Estimates for ideal, clean interfaces

ML-predicted r²SCAN+rVV10 predicts that the hexagonal WC (10-10)/cubic NbIr3 (110) interface has a work of interfacial separation of 5.4 J m⁻².